These calculated values have been blurred a little, so none is exact

{"formula": "Al2O3", "sg": "C2/m", "case": "F migration by the vacancy mechanism, θ-phase, on O's site, paired with a vacancy of O, charge +1", "xc": "approximate HSE06", "remark": "At the highest saddle the closed shell isn't the lowest electronic state", "migration barrier height along [0 1 0] [eV]": 3.62}
{"formula": "hexagonal BN", "sg": "P6₃/mmc, hexagonal", "case": "diffusion of interstitial Ar, q=0", "xc": "approximate HSE06", "migration barrier in the (0 0 1) plane [eV]": 0.05}
{"formula": "α-quartz GeO₂", "sg": "P3₁21, trigonal", "case": "diffusion of interstitial Sb, q=+3", "xc": "approximate r²SCAN", "migration barrier height along [0 0 1] [eV]": 1.32}
{"formula": "orthorhombic Si₂N₂O", "sg": "Cmc2₁, orthorhombic", "case": "diffusion of interstitial As, q=-1", "xc": "approximate r²SCAN", "migration barrier height along [0 0 1] [eV]": 0.7}